- MgS/Si0.40625Ge0.59375 heterojunction grown on Si(001): ML-HSE06 + spin-orbit coupling (remark: this method failed a lab check) valence band offset Ev(MgS) − Ev(Si0.40625Ge0.59375) -2.38 eV
- InAs0.4375P0.5625/AlSb heterojunction grown on InP(001): ML-HSE06 + spin-orbit coupling (remark: this method failed a lab check) valence band offset Ev(InAs0.4375P0.5625) − Ev(AlSb) -0.63 eV
- In0.9375Al0.0625Sb/Hg0.375Cd0.625Te heterojunction grown on CdTe(110): ML-HSE06 + spin-orbit coupling (remark: this method failed a lab check) valence band offset Ev(In0.9375Al0.0625Sb) − Ev(Hg0.375Cd0.625Te) 0.43 eV
- In0.25Al0.3125Ga0.4375As0.6875Sb0.3125/Cd0.75Mg0.25S on AlP(001): ML-HSE06 + spin-orbit coupling (remark: this method failed a lab check) valence band offset Ev(In0.25Al0.3125Ga0.4375As0.6875Sb0.3125) − Ev(Cd0.75Mg0.25S) 2.08 eV
- Al0.4375Ga0.5625Sb/In0.125Al0.875Sb heterojunction grown on ZnTe(001): ML-HSE06 + spin-orbit coupling (remark: this method failed a lab check) valence band offset Ev(Al0.4375Ga0.5625Sb) − Ev(In0.125Al0.875Sb) 0.13 eV
- CdSe/In0.4375Al0.5625As0.75Sb0.25 heterojunction grown on CdSe0.625Te0.375(110): ML-HSE06 + spin-orbit coupling (remark: this method failed a lab check) valence band offset Ev(CdSe) − Ev(In0.4375Al0.5625As0.75Sb0.25) -0.93 eV
- Si0.25Ge0.75/Si0.90625Sn0.09375 heterojunction grown on Si0.875Sn0.125(001): ML-HSE06 + spin-orbit coupling (remark: this method failed a lab check) valence band offset Ev(Si0.25Ge0.75) − Ev(Si0.90625Sn0.09375) 0.36 eV
- GaAs/GaAs0.5625P0.4375 heterojunction grown on Si0.75Ge0.25(001): ML-HSE06 + spin-orbit coupling (remark: this method failed a lab check) valence band offset Ev(GaAs) − Ev(GaAs0.5625P0.4375) 0.26 eV
- Si0.4375Ge0.5625/Si0.15625Ge0.84375 on Ge(110): ML-HSE06 + spin-orbit coupling (remark: this method failed a lab check) valence band offset Ev(Si0.4375Ge0.5625) − Ev(Si0.15625Ge0.84375) -0.17 eV
- In0.8125Al0.1875P0.8125Sb0.1875/In0.5625Al0.375Ga0.0625Sb heterojunction grown on GaSb(001): ML-HSE06 + spin-orbit coupling (remark: this method failed a lab check) valence band offset Ev(In0.8125Al0.1875P0.8125Sb0.1875) − Ev(In0.5625Al0.375Ga0.0625Sb) -0.65 eV
- AlAs0.375Sb0.625/In0.25Al0.75As on GaSb(001): ML-HSE06 + spin-orbit coupling (remark: this method failed a lab check) valence band offset Ev(AlAs0.375Sb0.625) − Ev(In0.25Al0.75As) 0.22 eV
- Zn0.6875Cd0.3125Se/In0.25Al0.75As0.25Sb0.75 heterojunction grown on GaAs(001): ML-HSE06 + spin-orbit coupling (remark: this method failed a lab check) valence band offset Ev(Zn0.6875Cd0.3125Se) − Ev(In0.25Al0.75As0.25Sb0.75) -1.54 eV
- In0.25Ga0.75As0.3125Sb0.6875/Cd0.3125Mg0.6875Se heterojunction grown on GaSb(001): ML-HSE06 + spin-orbit coupling (remark: this method failed a lab check) valence band offset Ev(In0.25Ga0.75As0.3125Sb0.6875) − Ev(Cd0.3125Mg0.6875Se) 1.86 eV
- Zn0.5625Cd0.4375Se0.375Te0.625/GaAs0.0625Sb0.9375 heterojunction grown on InAs(001): ML-HSE06 + spin-orbit coupling (remark: this method failed a lab check) valence band offset Ev(Zn0.5625Cd0.4375Se0.375Te0.625) − Ev(GaAs0.0625Sb0.9375) -0.89 eV
- In0.5Al0.5As/Hg0.25Cd0.625Mg0.125Se0.625Te0.375 on InP(110): ML-HSE06 + spin-orbit coupling (remark: this method failed a lab check) valence band offset Ev(In0.5Al0.5As) − Ev(Hg0.25Cd0.625Mg0.125Se0.625Te0.375) -0.18 eV
- In0.125Ga0.875P/Al0.9375Ga0.0625As heterojunction grown on GaAs(001): ML-HSE06 + spin-orbit coupling (remark: this method failed a lab check) valence band offset Ev(In0.125Ga0.875P) − Ev(Al0.9375Ga0.0625As) 0.21 eV
- In0.875Ga0.125As0.25P0.75/In0.1875Al0.0625Ga0.75As on InP(001): ML-HSE06 + spin-orbit coupling (remark: this method failed a lab check) valence band offset Ev(In0.875Ga0.125As0.25P0.75) − Ev(In0.1875Al0.0625Ga0.75As) -0.37 eV
- Al0.8125Ga0.1875As0.0625Sb0.9375/InAs0.375P0.625 heterojunction grown on In0.6875Al0.3125Sb(110): ML-HSE06 + spin-orbit coupling (remark: this method failed a lab check) valence band offset Ev(Al0.8125Ga0.1875As0.0625Sb0.9375) − Ev(InAs0.375P0.625) 0.24 eV
- In0.375Al0.3125Ga0.3125P/In0.3125Ga0.6875As heterojunction grown on Ge(110): ML-HSE06 + spin-orbit coupling (remark: this method failed a lab check) valence band offset Ev(In0.375Al0.3125Ga0.3125P) − Ev(In0.3125Ga0.6875As) -0.81 eV
- GaAs0.125Sb0.875/In0.1875Al0.125Ga0.6875Sb heterojunction grown on GaSb(001): ML-HSE06 + spin-orbit coupling (remark: this method failed a lab check) valence band offset Ev(GaAs0.125Sb0.875) − Ev(In0.1875Al0.125Ga0.6875Sb) -0.03 eV
- AlAs0.5625P0.4375/Al0.9375Ga0.0625P heterojunction grown on GaAs(001): ML-HSE06 + spin-orbit coupling (remark: this method failed a lab check) valence band offset Ev(AlAs0.5625P0.4375) − Ev(Al0.9375Ga0.0625P) 0.16 eV
- In0.3125Al0.6875As0.6875P0.3125/AlAs0.75Sb0.25 heterojunction grown on InP(001): ML-HSE06 + spin-orbit coupling (remark: this method failed a lab check) valence band offset Ev(In0.3125Al0.6875As0.6875P0.3125) − Ev(AlAs0.75Sb0.25) -0.20 eV
- In0.125Ga0.875As0.8125Sb0.1875/Hg0.0625Mg0.9375S0.625Se0.375 on Hg0.3125Mg0.6875S(001): ML-HSE06 + spin-orbit coupling (remark: this method failed a lab check) valence band offset Ev(In0.125Ga0.875As0.8125Sb0.1875) − Ev(Hg0.0625Mg0.9375S0.625Se0.375) 2.13 eV
- GaAs/InAs0.625P0.375 on InP(110): ML-HSE06 + spin-orbit coupling (remark: this method failed a lab check) valence band offset Ev(GaAs) − Ev(InAs0.625P0.375) 0.14 eV
- In0.8125Al0.1875As0.625P0.375/In0.1875Al0.8125As0.5Sb0.5 heterojunction grown on GaP(001): ML-HSE06 + spin-orbit coupling (remark: this method failed a lab check) valence band offset Ev(In0.8125Al0.1875As0.625P0.375) − Ev(In0.1875Al0.8125As0.5Sb0.5) -0.42 eV
- GaAs/Al0.625Ga0.375As0.25P0.75 heterojunction grown on In0.25Al0.75As(001): ML-HSE06 + spin-orbit coupling (remark: this method failed a lab check) valence band offset Ev(GaAs) − Ev(Al0.625Ga0.375As0.25P0.75) 0.53 eV
- In0.25Al0.125Ga0.625As/In0.625Al0.375As heterojunction grown on InP(001): ML-HSE06 + spin-orbit coupling (remark: this method failed a lab check) valence band offset Ev(In0.25Al0.125Ga0.625As) − Ev(In0.625Al0.375As) 0.19 eV
- Al0.4375Ga0.5625Sb/In0.5Al0.3125Ga0.1875P heterojunction grown on InP(001): ML-HSE06 + spin-orbit coupling (remark: this method failed a lab check) valence band offset Ev(Al0.4375Ga0.5625Sb) − Ev(In0.5Al0.3125Ga0.1875P) 1.11 eV
- In0.25Al0.1875Ga0.5625As/Hg0.1875Zn0.375Mg0.4375S heterojunction grown on InP(001): ML-HSE06 + spin-orbit coupling (remark: this method failed a lab check) valence band offset Ev(In0.25Al0.1875Ga0.5625As) − Ev(Hg0.1875Zn0.375Mg0.4375S) 1.35 eV
- Al0.1875Ga0.8125N/InN heterojunction grown on ZnO(0001): ML-HSE06 + spin-orbit coupling (remark: this method failed a lab check) valence band offset Ev(Al0.1875Ga0.8125N) − Ev(InN) -0.82 eV
- Si0.0625Ge0.9375/Si heterojunction grown on Si0.75Ge0.25(001): ML-HSE06 + spin-orbit coupling (remark: this method failed a lab check) valence band offset Ev(Si0.0625Ge0.9375) − Ev(Si) 0.86 eV
- In0.25Ga0.75Sb/Al0.875Ga0.125Sb on In0.25Al0.75Sb(001): ML-HSE06 + spin-orbit coupling (remark: this method failed a lab check) valence band offset Ev(In0.25Ga0.75Sb) − Ev(Al0.875Ga0.125Sb) 0.38 eV